Values estimated by a neural network for materials that may not exist.

Compound & Symmetry & System & Theory & Change in total cell magnetization due to one vacancy [μ_B] \\
\hline
monoclinic Ag2 B2 S1 Se3 & C2, no. 5 & neutral vacancy on the Ag sublattice & ML-DFT-r2SCAN & 0.00 \\